Values estimated by a neural network for materials that may not exist:

Li3La2V4O12 (C2)
functional: ML-r2SCAN, quasi-harmonic to first order
mean linear thermal expansion at 300 K by r2SCAN: 11 10⁻⁶/K

CaTa3O9 (Fm-3m)
functional: ML-r2SCAN
mean linear thermal expansion at 300 K: 6 ppm/K